In2Ta3Cl9 (C2/m, #12), Se_Cl center, in the growth that favours it most | ML-r2SCAN+rVV10 with HSE06 band edges (remark: further charges may be stable) | energy of defect formation with the Fermi level at the gap centre: -0.11 eV
In0.25Al0.75N–Cd0.0625Zn0.9375O heterointerface, strained to ZnO (10−10) | ML-HSE06 + spin-orbit coupling (remark: this method failed a lab check) | band offset VBM(first layer) − VBM(second layer): -0.30 eV
Li2CN2 (R-3, #148), Li–C antisite pair, charge: 0 | ML-r2SCAN meta-GGA | swap energy ΔE_swap for two nearby atoms: 3.19 eV
Rb2BeCeBi2 (P-4m2, #115) | ML-HSE06 hybrid DFT | estimated band-gap energy: 0.43 eV
La2Ru2Ga (Cmce, #64) | ML-r2SCAN meta-GGA | ΔH_f: -0.43 eV atom⁻¹
Rb2WO4 (C2/m, #12) | ML-HSE06 hybrid DFT (remark: without LO-TO splitting) | highest Γ-point phonon frequency: 948 cm^-1
Ir with Cr in solid solution (900 K) | ML-r2SCAN meta-GGA | free energy of grain boundary segregation: -0.10 eV
melt-quenched amorphous SiO2–SnO2 (89 mol% SiO2, 11 mol% SnO2) | ML-r2SCAN+rVV10 (remark: a learned potential made the glass) | Young's modulus of elasticity: 67 GPa
Fm-3m LiF(100) on I4/mmm Ba2ZrS4(001) | ML-r2SCAN+rVV10 (remark: this method failed a lab check) | work of separation: 0.38 J/m²
SrRhZnGe2(116) (I-4m2, #119) | ML-RPBE | E_ad of O using RPBE: -0.33 eV
Mn2RhPt (I4/mmm, #139) | ML-r2SCAN meta-GGA | bulk modulus K: 175 GPa
Ca5Ge3O11 (P-1, #2), F_O center, in the growth that favours it most | ML-r2SCAN with HSE06 band edges (remark: further charges may be stable) | energy of defect formation with the Fermi level at the gap centre: 0.39 eV
Mg3ScN3 (Ima2, #46) | ML-r2SCAN meta-GGA | optical dielectric constant calculated with r2SCAN: 5.72
melt-quenched amorphous (ZnO)0.47(GeO2)0.27(WO3)0.19(SiO2)0.07 | ML-r2SCAN meta-GGA (remark: a learned potential made the glass) | static relative permittivity ε_r: 10.1
CsLiS (P-4, #81) | ML-r2SCAN meta-GGA | bulk modulus K: 23.0 GPa
monoclinic Gd2MoO6, Mo–Gd antisite pair, charge: 0 | ML-r2SCAN meta-GGA | swap energy ΔE_swap for two nearby atoms: 2.77 eV
Pt with Mg in solid solution (700 K) | ML-r2SCAN meta-GGA | free energy of grain boundary segregation: 0.04 eV
C22H44N2O4 (C2/m, #12) | ML-HSE06 hybrid DFT | estimated band-gap energy: 6.00 eV
Tl2ThF2Cl4 (C2/m, #12) | ML-HSE06 hybrid DFT | estimated band-gap energy: 5.09 eV
Amm2 BaTiO3(100) on Pbcn FeAl3Si2(001) | ML-r2SCAN+rVV10 (remark: this method failed a lab check) | work of separation: 2.50 J/m²
Ce2Er4Sb3N2 (I4/mmm, #139) | ML-r2SCAN+rVV10 | bulk modulus K: 80 GPa
TiV5(PO4)6 (P1, #1) | ML-HSE06 hybrid DFT | estimated band-gap energy: 0.98 eV
PbHfF6 (Cmme, #67) | ML-r2SCANh | ΔH_f: -3.57 eV atom⁻¹
Sr8TeO3F8 (P1, #1) | ML-r2SCAN meta-GGA | rigidity modulus: 28.6 GPa
Ba2NdTaO6 (Fm-3m, #225) | ML-HSE06 hybrid DFT | ε_inf: 4.05
melt-quenched amorphous Al2O3–Lu2O3–La2O3 (55 mol% Al2O3, 33 mol% Lu2O3, 12 mol% La2O3) | ML-r2SCAN+rVV10 (remark: a learned potential made the glass) | E_form: -3.48 eV atom⁻¹
melt-quenched amorphous (Y2O3)0.556(Ga2O3)0.154(BaO)0.291 | ML-r2SCAN+rVV10 (remark: a learned potential made the glass) | E_form: -3.39 eV atom⁻¹
BaMg2As2 (P-3m1), Se on As's site | ML-r2SCAN+rVV10 with HSE06 band edges (remark: further charges may be stable) | ε(0/+) − E_v: 1.67 eV
melt-quenched amorphous (Al2O3)0.471(SiO2)0.426(CaO)0.103 | ML-r2SCAN+rVV10 (remark: a learned potential made the glass) | E_form: -3.15 eV atom⁻¹
Ca2N–1L-h-BN interface | ML-r2SCAN+rVV10 | unrelaxed separation energy per unit area: 0.42 J/m²
Ru (P63/mmc, #194), single zinc impurity atom | ML-r2SCAN meta-GGA | enthalpy of dissolution of the solute from its elemental form: 0.47 eV
MgZnSiO4 (Pnma), (010) surface | ML-r2SCAN meta-GGA | valence band maximum below the vacuum level: 6.18 eV